Gd2Nb4Ni2Rh2O13 in P21, No. 4 was studied in ML-r2SCAN+U, where its enthalpy of formation equals -2.49 eV/atom.